Q: What does ML-r²SCAN with HSE06 band edges give for Mg$_2$La in contact with Cd$_2$SeTe (110) (remark: this method failed a lab check)?
A: The E$_c$ − E$_F$ at the interface is -0.35 eV.

Q: What does ML-r²SCAN with HSE06 band edges give for TiRe in contact with Si (001) (remark: this method failed a lab check)?
A: The E$_c$ − E$_F$ at the interface is 0.29 eV.

Task: estimate the ML-r²SCAN with HSE06 band edges result for ZrNi$_2$Si$_2$ in contact with diamond (111) (remark: this method failed a lab check).
Answer: E$_c$ − E$_F$ at the interface 4.26 eV

Task: estimate the ML-r²SCAN with HSE06 band edges result for YZn12 on GaP(110) (remark: this method failed a lab check).
Answer: E$_c$ − E$_F$ at the interface 1.15 eV

Q: What does ML-r²SCAN with HSE06 band edges give for ErAu$_2$ in contact with GaSb (001) (remark: this method failed a lab check; 4f levels left out)?
A: The E$_c$ − E$_F$ at the interface is 0.16 eV.

Task: estimate the ML-r²SCAN with HSE06 band edges result for ZrNi2Si2 on GaN(000-1) (remark: this method failed a lab check).
Answer: E$_c$ − E$_F$ at the interface 0.24 eV

Task: estimate the ML-r²SCAN with HSE06 band edges result for MoRh$_3$ in contact with GaP (001) (remark: this method failed a lab check).
Answer: E$_c$ − E$_F$ at the interface 1.22 eV

Task: estimate the ML-r²SCAN with HSE06 band edges result for TaNi$_2$ in contact with GaSb (001) (remark: this method failed a lab check).
Answer: E$_c$ − E$_F$ at the interface 0.42 eV